Rough figures, taken from calculations and perturbed at random

approximate r2SCAN predicts that vacancy-mediated Ge_Si (V_Si partner), q = 0 in 3C-SiC (unpaired electrons: 2) has an activation energy for migration (in all three dimensions) of 4.82 eV. approximate HSE06 predicts that C replacing a N atom paired with a missing Al atom in wurtzite AlN in P63mc (remark: C_N–v_Al(0) can rearrange into a lower defect; C_N–v_Al can rearrange into a lower defect; v_Al can rearrange into a lower defect) has a binding energy of the neutral pair of 1.85 eV. approximate HSE06 predicts that Be in place of one Ga atom paired with Mn at a Ga site in wurtzite GaN has a binding energy at E_F = the valence band's top of 0.48 eV. approximate HSE06 gives the 1NN complex of Mg on the Hf sublattice with N occupying one O site in polar orthorhombic HfO2 (remark: the host may rearrange around Mg_Hf–N_O(0); the host may rearrange around Mg_Hf(0)) a E_B (neutral) of 2.76 eV. approximate HSE06 gives interstitial C next to interstitial C in c-Si an energy gain upon C_i(0) + C_i(0) → C_i–C_i(0) of 2.68 eV. approximate HSE06 gives B replacing a Si atom paired with interstitial Cu in alpha-quartz SiO2 in P3221 an association energy for B_Si(-1) + Cu_i(+1) → B_Si–Cu_i(0) of 1.27 eV. approximate HSE06 gives La at an Al site beside Ge replacing an Al atom in α-Al2O3 in R-3c a fixed-charge binding energy (q = +3) of -0.58 eV. approximate HSE06 predicts that the C_O-Y_Zr pair in monoclinic ZrO2 has a +3/+2 ionization level above the VBM of 3.13 eV. approximate HSE06 gives F at a site normally held by O adjacent to N at a site normally held by O in rhombohedral LaAlO3 (remark: the host may rearrange around F_O–N_O(+3); the host may rearrange around N_O(+2)) an energy released by the reaction F_O(+1) + N_O(+2) → F_O–N_O(+3) of 0.02 eV. approximate HSE06 gives the Al_Hf-Ta_Hf complex in Hf0.5Zr0.5O2 in hafnia's polar orthorhombic form, with Hf and Zr in alternate (001) planes (remark: some electrons of Al_Hf–Ta_Hf(-4) may be the host's own; Al_Hf–Ta_Hf(-4) may not be converged; some electrons of Al_Hf–Ta_Hf(-5) may be the host's own; Al_Hf–Ta_Hf(-5) may not be converged) a (-4/-5) level measured from the valence band maximum of 5.62 eV.